Approximate values from a learned model for known or invented materials (not first-principles results).

Pt2Sn2Sb in P21/m; ML-DFT (r2SCAN); ε_2^inter(1 eV): 43.9
Ni₁₄Sc₇Zr₄Ge₁₄C₃ in I4̄2m; ML-DFT (r2SCAN); ε_2^inter(1 eV): 25.2
In₆Rh₄Y in I4̄2m; ML-DFT (r2SCAN); ε_2^inter(1 eV): 35.2
Sr₃La₂AlInP₃Pd₇ in I4/mmm; ML-DFT (r2SCAN); ε_2^inter(1 eV): 20.2